Estimated by a model fitted to DFT

C2/c LuNbO4(010) on Pca21 ZrO2(100) was studied in ML-estimated r²SCAN+rVV10, where its W_sep equals 2.93 J m⁻².